Machine-learning estimates, not calculations

estimated HSE06 predicts that tin replacing a gallium atom next to an extra, interstitial beryllium atom in wurtzite GaN has an energy released by the reaction Sn_Ga(+1) + Be_i(+2) + 2 e⁻ → Sn_Ga–Be_i(+1) of 0.06 eV. surrogate HSE06 predicts that a complex of zinc at a gallium site and substitutional zinc on the gallium sublattice in zinc-blende GaP [F-43m] (remark: shallow levels aren't counted) has a thermodynamic -1/-2 level above the valence band of 0.33 eV. surrogate HSE06 predicts that Se-site P with an adjacent Se vacancy [-1] in ZnSe [F-43m] (zinc-blende) has a migration barrier of 2.32 eV. estimated HSE06 predicts that Br on O's site next to Si on Zr's site in Hf0.5Zr0.5O2 in hafnia's polar orthorhombic form, with Hf and Zr in alternate (001) planes (remark: shallow levels aren't counted) has a transition level above valence band (+3/+1) of 0.85 eV.